Estimates for ideal, clean interfaces

formula & theory & remark & result \\
\hline
tetragonal Sn(100)/cubic Cs(110) & estimated r2SCAN+rVV10 & - & separation work 0.7 J/m^2 \\
Pm-3m TiRe(110) on I41/amd Mo2N(100) & estimated r2SCAN+rVV10 & - & separation work 4.87 J/m^2 \\
cubic FeRh(110)/tetragonal ZrSiSe(001) & estimated r2SCAN+rVV10 & - & separation work 1.5 J/m^2 \\
cubic ZrRh$_3$(111)/hexagonal Hf(10$\bar{1}$1) & estimated r2SCAN+rVV10 & - & separation work 4.91 J/m^2 \\
interface between Ir(001) and scheelite-type CaWO$_4$(112) & estimated r2SCAN+rVV10 & this method failed a lab check: a work of adhesion's change between two substrates & ideal work of separation (W$_{sep}$) 0.99 J/m^2 \\
P6/mmm HfB2(10-11) on Pm-3m TmTl(110) & estimated r2SCAN+rVV10 & - & separation work 2.66 J/m^2 \\
La(111) on LiCl(001) (rock salt structure) & estimated r2SCAN+rVV10 & this method failed a lab check: a work of adhesion's change between two substrates & ideal work of separation (W$_{sep}$) 0.41 J/m^2 \\
tetragonal HfSiS(001)/cubic HfRu(110) & estimated r2SCAN+rVV10 & - & separation work 1.87 J/m^2 \\
Pmmn Cu3Sn(100) on I-42d AgAlTe2(101) & estimated r2SCAN+rVV10 & this method failed a lab check: work of separation & separation work 0.92 J/m^2 \\
hexagonal Nb$_2$AlC(0001)/cubic ThO$_2$(110) & estimated r2SCAN+rVV10 & this method failed a lab check: work of separation & separation work 1.66 J/m^2 \\
cubic LaB$_6$(111)/rhombohedral RbErO$_2$(0001) & estimated r2SCAN+rVV10 & this method failed a lab check: work of separation & separation work 0.34 J/m^2 \\
hexagonal TiB$_2$(0001)/monoclinic Sb$_2$AsS$_2$(20$\bar{1}$) & estimated r2SCAN+rVV10 & this method failed a lab check: work of separation & separation work 3.56 J/m^2 \\